Surrogate-model predictions for known or invented materials (not simulated directly):

HgBaSe2 (space group Pmn21), at 300 K by ML-r2SCAN+rVV10 → isotopically pure lattice thermal conductivity 0.57 W/(m·K)
LiGaF4 (space group I41/a), at 300 K by ML-r2SCAN meta-GGA → isotopically pure lattice thermal conductivity 3.24 W/(m·K)
BeSi4C4 (space group #160) by ML-r2SCAN meta-GGA → direction-averaged phonon thermal conductivity of the isotopically pure crystal at 300 K from the Boltzmann transport equation with r2SCAN 162 W/(m·K)
Ta3Os(PO4)6 (space group #146), at 300 K by ML-r2SCAN+U → isotopically pure lattice thermal conductivity 1.41 W/(m·K)
Li2BaSnS4 (space group #121) by ML-r2SCAN+rVV10 → direction-averaged phonon thermal conductivity of the isotopically pure crystal at 300 K from the Boltzmann transport equation with r2SCAN 3.00 W/(m·K)
AuScS2 (space group Pnma), at 300 K by ML-r2SCAN+rVV10 → isotopically pure lattice thermal conductivity 2.20 W/(m·K)
Cu3TiO2(PO4)2 (space group #11), at 300 K by ML-r2SCAN meta-GGA → isotopically pure lattice thermal conductivity 2.35 W/(m·K)
SrYLuO4 (space group #36), at 300 K by ML-r2SCAN meta-GGA → isotopically pure lattice thermal conductivity 5.3 W/(m·K)
Mn3Rh2Si3O12 (space group #230), at 300 K by ML-r2SCAN+U → isotopically pure lattice thermal conductivity 2.29 W/(m·K)
Lu2BaO4 (space group #227), at 300 K by ML-r2SCAN+rVV10 → isotopically pure lattice thermal conductivity 8.2 W/(m·K)
BaHf2SnHgTeS6 (space group #2) by ML-r2SCAN+rVV10 → direction-averaged phonon thermal conductivity of the isotopically pure crystal at 300 K from the Boltzmann transport equation with r2SCAN 0.88 W/(m·K)
ordered RbYTeSe0.5S0.5 (space group #74), at 300 K by ML-r2SCAN meta-GGA → isotopically pure lattice thermal conductivity 1.85 W/(m·K)
AgMg2AlTe4 (space group #121), at 300 K by ML-r2SCAN+rVV10 → isotopically pure lattice thermal conductivity 2.82 W/(m·K)
BaBe2Zn2CdTe6 (space group #4), at 300 K by ML-r2SCAN+rVV10 → isotopically pure lattice thermal conductivity 1.49 W/(m·K)
CaRh2O4 (space group #227), at 300 K by ML-r2SCAN meta-GGA → isotopically pure lattice thermal conductivity 19.4 W/(m·K)
TaW17TcS35 (space group #8), at 300 K by ML-r2SCAN+rVV10 → isotopically pure lattice thermal conductivity 48 W/(m·K)
Cs2Ba2SiHgTe5S (space group #2), at 300 K by ML-r2SCAN meta-GGA → isotopically pure lattice thermal conductivity 0.251 W/(m·K)
AgHgGaTe3 (space group #2), at 300 K by ML-r2SCAN+rVV10 → isotopically pure lattice thermal conductivity 0.54 W/(m·K)
FrMg3SnBi (space group #129), temperature: 300 by ML-r2SCAN meta-GGA → direction-averaged phonon thermal conductivity of the isotopically pure crystal at 300 K from the Boltzmann transport equation with r2SCAN 1.86 W/(m·K)
ordered Bi2Se1.5S1.5 (space group #26), at 300 K by ML-r2SCAN+rVV10 → isotopically pure lattice thermal conductivity 1.02 W/(m·K)
AgCuBeSiTe4 (space group #82), at 300 K by ML-r2SCAN+rVV10 → isotopically pure lattice thermal conductivity 4.2 W/(m·K)
ScLiO2 (space group #166), at 300 K by ML-r2SCAN meta-GGA → isotopically pure lattice thermal conductivity 6.8 W/(m·K)
CaZn3O4 (space group #65) by ML-r2SCAN meta-GGA → direction-averaged phonon thermal conductivity of the isotopically pure crystal at 300 K from the Boltzmann transport equation with r2SCAN 4.5 W/(m·K)
Sr2SiO4 (space group Pbam) by ML-r2SCAN meta-GGA → direction-averaged phonon thermal conductivity of the isotopically pure crystal at 300 K from the Boltzmann transport equation with r2SCAN 4.1 W/(m·K)
K2MgSiS4 (space group #187), at 300 K by ML-r2SCAN meta-GGA → isotopically pure lattice thermal conductivity 2.04 W/(m·K)
CuMg2AlTe4 (space group #121), temperature: 300 by ML-r2SCAN+rVV10 → direction-averaged phonon thermal conductivity of the isotopically pure crystal at 300 K from the Boltzmann transport equation with r2SCAN 6.9 W/(m·K)
CaMg6ZnO8 (space group #15) by ML-r2SCAN meta-GGA → direction-averaged phonon thermal conductivity of the isotopically pure crystal at 300 K from the Boltzmann transport equation with r2SCAN 9.3 W/(m·K)
CuBSe2 (space group #122), temperature: 300 by ML-r2SCAN+rVV10 → direction-averaged phonon thermal conductivity of the isotopically pure crystal at 300 K from the Boltzmann transport equation with r2SCAN 8.0 W/(m·K)
C17H11NO (space group P-1), temperature: 300 by ML-r2SCAN meta-GGA → direction-averaged phonon thermal conductivity of the isotopically pure crystal at 300 K from the Boltzmann transport equation with r2SCAN 1.98 W/(m·K)
Cu2ZnHfO4 (space group #121) by ML-r2SCAN+rVV10 → direction-averaged phonon thermal conductivity of the isotopically pure crystal at 300 K from the Boltzmann transport equation with r2SCAN 3.4 W/(m·K)
Ba7ZrNb2Tl2O17 (space group #160) by ML-r2SCAN meta-GGA → direction-averaged phonon thermal conductivity of the isotopically pure crystal at 300 K from the Boltzmann transport equation with r2SCAN 1.52 W/(m·K)
Hg2Mo2O7 (space group P-1), at 300 K by ML-r2SCAN meta-GGA → isotopically pure lattice thermal conductivity 1.93 W/(m·K)